Values estimated by a neural network (not simulated directly):

Q: What does ML-HSE06 give for the (110) face of monoclinic Mn₃Mg₂O₈ in C2/m, monoclinic (from the bulk band edges)?
A: The IP is 8.10 eV.

Task: estimate the ML-r2SCAN result for the (101) face of orthorhombic ZnCaO₂ in Pnma, orthorhombic (from the bulk band edges).
Answer: IP 4.60 eV

Task: estimate the ML-HSE06 result for the (010) surface of Cs8ZrMo6O24 in C2/m (from the bulk band edges).
Answer: IP 7.42 eV

Q: What does ML-r2SCAN give for the (100) surface of BiLuO3 in C2/m (from the bulk band edges)?
A: The IP is 4.80 eV.

Q: What does ML-r2SCAN give for the (0001) face of triclinic MoTl₂O₆ in P1, triclinic (from the bulk band edges)?
A: The IP is 7.66 eV.

Task: estimate the ML-HSE06 result for the (100) face of triclinic AgGa₂CsTe₂Se₂ in P1̄, triclinic (from the bulk band edges).
Answer: IP 4.72 eV

Q: What does ML-HSE06 give for the (011̄2) face of trigonal La₂O₂SnN₂ in P3̄m1, trigonal (from the bulk band edges)?
A: The IP is 4.50 eV.

Task: estimate the ML-HSE06 result for the (011̄4) face of trigonal GaTl₃SiTe₂O₁₁ in P3̄m1, trigonal (from the bulk band edges).
Answer: IP 6.91 eV

Task: estimate the ML-r2SCAN result for the (041) face of orthorhombic Rh₂In₃Al₅O₁₅ in Ccce, orthorhombic (from the bulk band edges).
Answer: IP 5.90 eV

Q: What does ML-r2SCAN give for the (100) face of tetragonal AlZn₂AgO₄ in I4̄m2, tetragonal (from the bulk band edges)?
A: The IP is 5.57 eV.

Task: estimate the ML-HSE06 result for the (001) surface of CaGeO2(O2) in Pmma (from the bulk band edges).
Answer: IP 7.26 eV

Q: What does ML-r²SCAN+rVV10 give for the (110) face of monoclinic Sn₂GeTe₄ in P2₁/c, monoclinic (from the bulk band edges)?
A: The IP is 4.70 eV.

Q: What does ML-r2SCAN give for the (101̄4) face of rhombohedral Y₂O₆ in R3̄c, rhombohedral (from the bulk band edges)?
A: The IP is 5.84 eV.

Q: What does ML-HSE06 give for the (010) face of triclinic SnCu₈Zn₄Ge₃S₁₆ in P1̄, triclinic (from the bulk band edges)?
A: The IP is 5.87 eV.

Task: estimate the ML-HSE06 result for the (112̄0) face of hexagonal HgNH in P6/m, hexagonal (from the bulk band edges).
Answer: IP 5.33 eV

Task: estimate the ML-r²SCAN+U result for the (201̄) face of monoclinic MoCoSr₂O₆ in C2/m, monoclinic (from the bulk band edges).
Answer: IP 4.35 eV

Q: What does ML-r²SCAN+U give for the (100) face of orthorhombic MgBa₂S₄ in Pnma, orthorhombic (from the bulk band edges)?
A: The IP is 4.50 eV.

Task: estimate the ML-r2SCAN result for the (011) surface of C19H12F6O in Pc (from the bulk band edges).
Answer: IP 5.90 eV

Task: estimate the ML-HSE06 result for the (001) face of monoclinic CrCd₂O₅ in C2/m, monoclinic (from the bulk band edges).
Answer: IP 8.11 eV

Q: What does ML-r2SCAN give for the (001) face of monoclinic CdAs₂ in C2/c, monoclinic (from the bulk band edges)?
A: The IP is 4.49 eV.

Q: What does ML-HSE06 give for the (110) face of monoclinic Bi₂Si₂O₇ in C2/m, monoclinic (from the bulk band edges)?
A: The IP is 6.80 eV.

Task: estimate the ML-HSE06 result for the (114) face of tetragonal Li₄NH in I4₁/a, tetragonal (from the bulk band edges).
Answer: IP 3.83 eV

Task: estimate the ML-HSE06 result for the (102̄) face of monoclinic MnBa₃Sb₂O₉ in C2/c, monoclinic (from the bulk band edges).
Answer: IP 4.06 eV

Q: What does ML-r²SCAN+rVV10 give for the (001) face of monoclinic Al₂ZnSe₄ in Pm, monoclinic (from the bulk band edges)?
A: The IP is 5.45 eV.

Task: estimate the ML-r²SCAN+rVV10 result for the (10-1) surface of CaBi2ZrS6 in C2 (from the bulk band edges).
Answer: IP 5.80 eV

Q: What does ML-HSE06 give for the (110) face of triclinic C₁₃H₁₈N₂O₇ in P1, triclinic (from the bulk band edges)?
A: The IP is 6.64 eV.

Q: What does ML-HSE06 give for the (011̄2) face of rhombohedral In₃TlNa₄O₈ in R3̄m, rhombohedral (from the bulk band edges)?
A: The IP is 6.14 eV.

Q: What does ML-r2SCAN give for the (121) face of tetragonal Be₃LiNaO₄ in I4/m, tetragonal (from the bulk band edges)?
A: The IP is 6.17 eV.

Q: What does ML-r2SCAN give for the (101̄1) face of rhombohedral Y₂C₃N₆ in R3̄c, rhombohedral (from the bulk band edges)?
A: The IP is 7.06 eV.

Q: What does ML-r2SCAN give for the (001) face of orthorhombic Fe₇YNa₈Se₇O₉ in Pnma, orthorhombic (from the bulk band edges)?
A: The IP is 4.43 eV.

Q: What does ML-r²SCAN+U give for the (001) face of orthorhombic VLaO₃ in Pnma, orthorhombic (from the bulk band edges)?
A: The IP is 3.93 eV.

Task: estimate the ML-HSE06 result for the (133̄) face of monoclinic SrSi₂O₂N₂ in Cc, monoclinic (from the bulk band edges).
Answer: IP 6.59 eV